Machine-learning estimates for real and hypothetical materials.

ML-HSE06 hybrid DFT predicts that amorphous Ga20Si11S55Te14 (remark: a learned potential made the glass) has a predicted gap without tail states of 2.17 eV.
ML-r2SCAN+rVV10 predicts that a neutral germanium vacancy defect (Vac<sub>Ge</sub>) in SrGa<sub>2</sub>HgGeTe<sub>6</sub> (space group C2, no. 5) (Ge-rich) has a formation energy of 1.14 eV.